Machine-learning estimates, not calculations

## diamond (C), defect pair of substitutional iodine and an interstitial oxygen atom
surrogate HSE results
remark: shallow levels aren't counted
(+/0) donor level above the valence band: 2.96 eV

## AlN, defect pair of a lithium atom occupying an aluminum lattice site and a molybdenum atom occupying an aluminum lattice site
ML-HSE results
remark: shallow levels aren't counted
(2+/+) double donor level above the valence band: 0.31 eV

## α-Al$_{2}$O$_{3}$ [R$\bar{3}$c], defect pair of a silicon atom occupying an aluminum lattice site and a tin atom occupying an aluminum lattice site
ML-estimated HSE results
remark: shallow levels aren't counted
(0/2−) transition level above the valence band: 6.89 eV

## α-quartz SiO$_{2}$ [P3$_{2}$21], defect pair of a boron atom occupying a silicon lattice site and a native oxygen interstitial
ML-estimated HSE results
remark: shallow levels aren't counted
(−/3−) transition level above the valence band: 5.49 eV

## hexagonal La$_{2}$O$_{3}$ [P$\bar{3}$m1], defect pair of a carbon atom occupying an oxygen lattice site and a strontium atom occupying a lanthanum lattice site
surrogate HSE results
remark: shallow levels aren't counted
(+/0) donor level above the valence band: 3.21 eV

## 2H-WSe$_{2}$ [P6$_{3}$/mmc], defect pair of a lithium atom occupying a tungsten lattice site and an interstitial vanadium atom
ML-estimated HSE results
remark: shallow levels aren't counted
(0/−) acceptor level above the valence band: 0.61 eV

## zinc-blende SiGe [F-43m], P on Ge's site next to interstitial Cr, an ordered alloy
ML-HSE results
remark: shallow levels aren't counted
(2+/+) double donor level above the valence band: 0.33 eV

## bixbyite In$_{2}$O$_{3}$, defect pair of a lutetium atom occupying an indium lattice site and a selenium atom occupying an oxygen lattice site
ML-HSE results
remark: shallow levels aren't counted
(6+/4+) transition level above the valence band: 0.5 eV

## Si, defect pair of substitutional chlorine and substitutional gallium
ML-predicted HSE results
remark: shallow levels aren't counted
(2+/+) double donor level above the valence band: 0.65 eV

## MgO [Fm-3m], Na on Mg's site next to interstitial K
ML-HSE results
remark: shallow levels aren't counted
(+/0) donor level above the valence band: 0 eV

## ZnO, defect pair of a gallium atom occupying an oxygen lattice site and a vacancy on the oxygen sublattice
estimated HSE results
remark: shallow levels aren't counted
(5+/3+) transition level above the valence band: 0.24 eV

## GaAs, defect pair of an arsenic-on-gallium antisite and a manganese atom occupying a gallium lattice site
estimated HSE results
remark: shallow levels aren't counted
(0/−) acceptor level above the valence band: 1.17 eV